Machine-learning estimates for materials that may not exist.

When SrMgCa$_2$Co (space group P4/mmm, tetragonal) is calculated with ML-DFT (r2SCAN), the Drude plasma frequency is 3.0 eV. We ran an ML model of a dielectric-dependent hybrid + spin-orbit coupling on the junction between β-(Al$_x$Ga$_{1-x}$)$_2$O$_3$ (x = 0.75) and β-Ga$_2$O$_3$ (substrate: β-Al$_{1.5}$In$_{0.5}$O$_3$($\bar{2}$01)) (remark: this method failed a lab check) and found that its E$_v$(β-Al$_{1.5}$Ga$_{0.5}$O$_3$) - E$_v$(β-Ga$_2$O$_3$) is -0.4 eV. When manganese(III) hydrogen pyrophosphate (space group P2$_1$/c, monoclinic) is calculated with ML-r2SCAN+U, the hole effective mass m$_h$* is 7 m_0. We ran ML-HSE06 + spin-orbit coupling on the junction between In$_{0.6875}$Al$_{0.3125}$As$_{0.3125}$P$_{0.6875}$ and In$_x$Al$_{1-x}$As (x = 0.4375) (substrate: InP(001)) (remark: this method failed a lab check) and found that its E$_c$(In$_{0.4375}$Al$_{0.5625}$As) - E$_c$(In$_{0.6875}$Al$_{0.3125}$As$_{0.3125}$P$_{0.6875}$) is 0.0 eV.